Q: What does ML-r2SCAN0 give for Al6Sc5Mg2Li11O24 [P2_12_12_1, no. 19]?
A: The formation energy is -3.11 eV atom⁻¹.

Q: What does ML-HSE06 give for F on O's site in Ag2CdO4 [I41/a] (remark: further charges may be stable)?
A: The ε(+/0) − Ev is 1.52 eV.